ML estimates for real and hypothetical materials (not first-principles results)

Ta(110)/YTaO4(010) interface / ML-r2SCAN+rVV10 (remark: this method failed a lab check) / angle of contact 113 deg
Y(0001)/V2O5(001) interface / ML-r2SCAN+rVV10 (remark: this method failed a lab check) / angle of contact 6 deg
Ni(111) on B-ended ReB2(0001) (rhenium diboride structure) / ML-r2SCAN+rVV10 (remark: this method failed a lab check) / angle of contact 56 deg
AgMg(110)/LiYF4(112) interface / ML-r2SCAN+rVV10 (remark: this method failed a lab check) / angle of contact 119 deg
Ni(001)/B-terminated TaB2(0001) interface / ML-r2SCAN+rVV10 (remark: this method failed a lab check) / angle of contact 54 deg
Al3Sc(111)/PbWO4(001) interface / ML-r2SCAN+rVV10 (remark: this method failed a lab check) / angle of contact 114 deg
Re(0001)/YAlO3(100) interface / ML-r2SCAN+rVV10 (remark: this method failed a lab check) / angle of contact 122 deg
Ir(111)/Ta2C(01−12) interface / ML-r2SCAN+rVV10 (remark: this method failed a lab check) / angle of contact 51 deg